ML estimates for real and hypothetical materials (not simulated directly)

YAlO2Se (P4mm, No. 99) was studied in ML-DFT-r2SCAN, where its hole effective mass equals 0.8 m₀. orthorhombic Ba2In2O5 was studied in ML-r²SCAN+U, where its hole effective mass equals 0.8 m₀. LiAg3Pt2O6 (C2/m, No. 12) was studied in ML-DFT-r2SCAN, where its hole effective mass equals 2.1 m₀. Na2Fe2OTe2 (I4/mmm) was studied in ML-DFT-r2SCAN, where its hole effective mass equals 2.3 m₀. Within ML-r²SCAN+rVV10, C15H14BrN2O3V (Pc, No. 7) is found to have a hole effective mass of 9 m₀. AgBaPSe4 (P21/m, No. 11) was studied in ML-r²SCAN+rVV10, where its hole effective mass equals 0.9 m₀. CaCuCo2F8 (Cmmm, No. 65) was studied in ML-r²SCAN+U, where its hole effective mass equals 11 m₀. Within ML-r²SCAN+rVV10, C4H3BF2NaNSe4 (Pnma, No. 62) is found to have a hole effective mass of 1.8 m₀. Cs3RbAu4 (Im-3m, No. 229) was studied in ML-DFT-r2SCAN, where its hole effective mass equals 0.22 m₀. PtZr2Se6 (P-31m) was studied in ML-DFT-r2SCAN, where its hole effective mass equals 0.6 m₀. Pd2RuF8 (P-421c, No. 114) was studied in ML-DFT-r2SCAN, where its hole effective mass equals 9 m₀. Ba3TeS2 (Immm, No. 71) was studied in ML-r²SCAN+rVV10, where its hole effective mass equals 0.7 m₀. Within ML-r²SCAN+rVV10, CsKTlSb (Imm2) is found to have a hole effective mass of 0.9 m₀. GaGeAsSe (P3m1) was studied in ML-r²SCAN+rVV10, where its hole effective mass equals 0.29 m₀. Within ML-r²SCAN+rVV10, Fr2SrF4 (Pbam, No. 55) is found to have a hole effective mass of 6 m₀. Within ML-r²SCAN+U, AlV4O8 (R3m, No. 160) is found to have a hole effective mass of 8 m₀. Within ML-r²SCAN+U, Na5Mn3Sb2O10 (P1, No. 1) is found to have a hole effective mass of 9 m₀. Within ML-DFT-r2SCAN, YBTe3 (P21/c, No. 14) is found to have a hole effective mass of 0.6 m₀. K3TiO6 (C2/c, No. 15) was studied in ML-r²SCAN+U+rVV10, where its hole effective mass equals 12 m₀. Within ML-r²SCAN+rVV10, Ba6Ag4NO9F3 (P41212, No. 92) is found to have a hole effective mass of 2.3 m₀. C14H13NO4 (Pc, No. 7) was studied in ML-r²SCAN+rVV10, where its hole effective mass equals 9 m₀. Within ML-DFT-r2SCAN, RbCoIrS3 (P21/m) is found to have a hole effective mass of 5 m₀. Within ML-r²SCAN+rVV10, Na4MgSi2Te6 (C2, No. 5) is found to have a hole effective mass of 1.5 m₀. Within ML-r²SCAN+rVV10, Bi5O7Br (Cmce, No. 64) is found to have a hole effective mass of 3 m₀.